1. non-crystalline Zr–Hf–Ba–O (18.3 at.% Zr, 12.5 at.% Hf, 3.8 at.% Ba and 65.4 at.% O): ML-r²SCAN (remark: a learned potential made the glass) static dielectric constant 20.2
2. non-crystalline Si–B–Ge–O–N (36.9 at.% Si, 2.9 at.% B, 1.2 at.% Ge, 15.9 at.% O and 43.1 at.% N): ML-r²SCAN (remark: a learned potential made the glass) static dielectric constant 7.30
3. amorphous Si86Al9P5 oxide: ML-r²SCAN (remark: a learned potential made the glass) static dielectric constant 3.96
4. non-crystalline La–Ti–O (32.6 at.% La, 6.2 at.% Ti and 61.2 at.% O): ML-r²SCAN (remark: a learned potential made the glass) static dielectric constant 25.8
5. non-crystalline B–Si–La–O (29.1 at.% B, 6.2 at.% Si, 3.5 at.% La and 61.2 at.% O): ML-r²SCAN (remark: a learned potential made the glass) static dielectric constant 5.20
6. non-crystalline B–Y–Si–O (22.7 at.% B, 8.5 at.% Y, 7.3 at.% Si and 61.5 at.% O): ML-r²SCAN (remark: a learned potential made the glass) static dielectric constant 6.92
7. non-crystalline Ga–Mg–O (26.5 at.% Ga, 16.9 at.% Mg and 56.6 at.% O): ML-r²SCAN (remark: a learned potential made the glass) static dielectric constant 10.8
8. non-crystalline W–Bi–Nb–O (17.1 at.% W, 8.6 at.% Bi, 2.9 at.% Nb and 71.4 at.% O): ML-r²SCAN (remark: a learned potential made the glass) static dielectric constant 15.6
9. non-crystalline Ga–Ba–O (36.1 at.% Ga, 4.9 at.% Ba and 59 at.% O): ML-r²SCAN (remark: a learned potential made the glass) static dielectric constant 11.3
10. non-crystalline Ta–Mg–O (22.3 at.% Ta, 11 at.% Mg and 66.7 at.% O): ML-r²SCAN (remark: a learned potential made the glass) static dielectric constant 16.4
11. non-crystalline Al–Hf–Zr–Si–O–N (22 at.% Al, 8.5 at.% Hf, 6.6 at.% Zr, 1.5 at.% Si, 51.5 at.% O and 9.8 at.% N): ML-r²SCAN (remark: a learned potential made the glass) static dielectric constant 14.0
12. non-crystalline Si–Al–B–O (20.5 at.% Si, 9.7 at.% Al, 5.7 at.% B and 64.1 at.% O): ML-r²SCAN (remark: a learned potential made the glass) static dielectric constant 4.45